Surrogate-model predictions

The (Cl_Si–Al_Si) defect complex in silicon was studied in ML-predicted hybrid DFT (HSE06), where its binding energy Eb (energy released on pairing) for (Al_Si–Cl_Si) (q = +2) formed from Al_Si (q = -1) + Cl_Si (q = +3) equals 2.1 eV.

The (Na_i–In_Ga) defect complex in beta-gallium oxide was studied in surrogate hybrid DFT (HSE06), where its binding energy Eb (energy released on pairing) for (In_Ga–Na_i) (q = +1) formed from In_Ga (q = 0) + Na_i (q = +1) equals 0.05 eV.

The (Re_Mo–C_Mo) defect complex in 2H-molybdenum disulfide (space group #194) was studied in ML-hybrid DFT (HSE06), where its binding energy Eb (energy released on pairing) for (C_Mo–Re_Mo) (q = 0) formed from C_Mo (q = -1) + Re_Mo (q = +1) equals 0.49 eV.

Within estimated hybrid DFT (HSE06), the (F_i–Be_i) defect complex in cubic carbon (space group #227) is found to have a binding energy Eb (energy released on pairing) for n-type limit, EF = Ec of 0.76 eV.

Within ML-predicted hybrid DFT (HSE06), the (Si_N–Fe_Al) defect complex in aluminum nitride is found to have a binding energy Eb (energy released on pairing) for p-type limit, EF = Ev of 1.33 eV.

Within surrogate hybrid DFT (HSE06), Be on Hf's site next to Sc on Hf's site in HfO2 (space group Pca21) is found to have a binding energy Eb (energy released on pairing) for (Be_Hf–Sc_Hf) (q = -3) formed from Be_Hf (q = -2) + Sc_Hf (q = -1) of -0.18 eV.

Within ML-estimated hybrid DFT (HSE06), the (N_i–Be_i) defect complex in gallium nitride is found to have a binding energy Eb (energy released on pairing) for (Be_i–N_i) (q = +1) formed from Be_i (q = +2) + N_i (q = -1) of 2.66 eV.

Within ML-hybrid DFT (HSE06), Ga on Zr's site next to Na on Zr's site in monoclinic ZrO2 (space group P21/c) is found to have a binding energy Eb (energy released on pairing) for (Ga_Zr–Na_Zr) (q = -2) formed from Ga_Zr (q = -1) + Na_Zr (q = -1) of 0.82 eV.

Within surrogate hybrid DFT (HSE06), F on O's site next to interstitial Co in hexagonal La2O3 (space group P-3m1) is found to have a binding energy Eb (energy released on pairing) for (F_O–Co_i) (q = +1) formed from F_O (q = +1) + Co_i (q = 0) of 0.1 eV.

The (H_i–In_W) defect complex in 2H-tungsten disulfide (space group #194) was studied in surrogate hybrid DFT (HSE06), where its binding energy Eb (energy released on pairing) for neutral pair from neutral constituents equals 1.85 eV.

Within surrogate hybrid DFT (HSE06), the (Te_O–Mg_Al) defect complex in theta-alumina is found to have a binding energy Eb (energy released on pairing) for (Mg_Al–Te_O) (q = +1) formed from Mg_Al (q = -1) + Te_O (q = +2) of 1.74 eV.

Within estimated hybrid DFT (HSE06), the (O_i–Cl_As) defect complex in aluminum arsenide is found to have a binding energy Eb (energy released on pairing) for EF = Ev + Eg/2 of 0.38 eV.

Within ML-predicted hybrid DFT (HSE06), the (Na_i–Sr_W) defect complex in 2H-tungsten diselenide (space group #194) is found to have a binding energy Eb (energy released on pairing) for (Sr_W–Na_i) (q = -1) formed from Sr_W (q = -2) + Na_i (q = +1) of 0.94 eV.

Sn on Ge's site next to interstitial Ge in diamond-cubic Ge (space group Fd-3m) was studied in ML-hybrid DFT (HSE06), where its binding energy Eb (energy released on pairing) for neutral pair from neutral constituents equals 0.07 eV.

Within estimated hybrid DFT (HSE06), the (Mg_Si–Cd_Si) defect complex in β-silicon nitride (space group #176) is found to have a binding energy Eb (energy released on pairing) for (Cd_Si–Mg_Si) (q = -3) formed from Cd_Si (q = -1) + Mg_Si (q = -2) of -0.7 eV.

Ge on Sn's site next to interstitial vanadium (V, which isn't a vacancy) in alpha-SnO (space group P4/nmm) was studied in ML-hybrid DFT (HSE06), where its binding energy Eb (energy released on pairing) for EF = Ev + Eg/2 equals 0.3 eV.

Within ML-hybrid DFT (HSE06), the (B_Si–As_Si) defect complex in alpha-quartz silica is found to have a binding energy Eb (energy released on pairing) for (As_Si–B_Si) (q = +1) formed from As_Si (q = +1) + B_Si (q = 0) of 0.28 eV.

The (V_Ga–La_Ga) defect complex in monoclinic IGZO (space group #10) (ordered alloy) was studied in surrogate hybrid DFT (HSE06), where its binding energy Eb (energy released on pairing) for neutral pair from neutral constituents equals 1.13 eV.

The (Cl_O–Cl_O) defect complex in c-indium oxide was studied in ML-predicted hybrid DFT (HSE06), where its binding energy Eb (energy released on pairing) for (Cl_O–Cl_O) (q = +2) formed from Cl_O (q = +1) + Cl_O (q = +1) equals -0.29 eV.

The (Hf_Zn–Ba_Zn) defect complex in zinc oxide was studied in surrogate hybrid DFT (HSE06), where its binding energy Eb (energy released on pairing) for n-type limit, EF = Ec equals 0.13 eV.

Within ML-hybrid DFT (HSE06), the (Co_i–Nb_Zn) defect complex in zinc telluride is found to have a binding energy Eb (energy released on pairing) for (Nb_Zn–Co_i) (q = +2) formed from Nb_Zn (q = +1) + Co_i (q = +1) of -0.17 eV.

W on C's site next to interstitial Ni in 4H-SiC (space group P63mc) was studied in ML-estimated hybrid DFT (HSE06), where its binding energy Eb (energy released on pairing) for (W_C–Ni_i) (q = -1) formed from W_C (q = 0) + Ni_i (q = -1) equals 1.02 eV.

Within ML-predicted hybrid DFT (HSE06), the (Zr_O–Li_Zr) defect complex in monoclinic HZO (space group #7) (ordered alloy) is found to have a binding energy Eb (energy released on pairing) for Fermi level at the host's own trapped hole's level of 3.72 eV.

The (Sb_Mg–I_O) defect complex in magnesium oxide was studied in estimated hybrid DFT (HSE06), where its binding energy Eb (energy released on pairing) for (I_O–Sb_Mg) (q = 0) formed from I_O (q = +1) + Sb_Mg (q = -1) equals 1.21 eV.

The (C_i–Li_Zn) defect complex in zinc selenide was studied in ML-hybrid DFT (HSE06), where its binding energy Eb (energy released on pairing) for n-type limit, EF = Ec equals -0.18 eV.

Within surrogate hybrid DFT (HSE06), the (V_Cu–As_Cu) defect complex in cuprite (cuprous oxide) is found to have a binding energy Eb (energy released on pairing) for (As_Cu–V_Cu) (q = -1) formed from As_Cu (q = 0) + V_Cu (q = -1) of 0.2 eV.

The (Sn_Si–N_O) defect complex in tetragonal hafnium silicate (space group #141) was studied in surrogate hybrid DFT (HSE06), where its binding energy Eb (energy released on pairing) for (N_O–Sn_Si) (q = +2) formed from N_O (q = +2) + Sn_Si (q = 0) equals 0.7 eV.

The (O_i–Sr_Ga) defect complex in gallium arsenide was studied in estimated hybrid DFT (HSE06), where its binding energy Eb (energy released on pairing) for neutral pair from neutral constituents equals 0.43 eV.

Within ML-estimated hybrid DFT (HSE06), the (Cu_i–V_Ge) defect complex in zinc-blende SiGe (ordered alloy) is found to have a binding energy Eb (energy released on pairing) for (V_Ge–Cu_i) (q = -1) formed from V_Ge (q = -2) + Cu_i (q = +1) of 2.17 eV.

Within surrogate hybrid DFT (HSE06), the (Be_i–V_O) defect complex in rutile titanium dioxide is found to have a binding energy Eb (energy released on pairing) for (V_O–Be_i) (q = +1) formed from V_O (q = 0) + Be_i (q = +1) of 0.39 eV.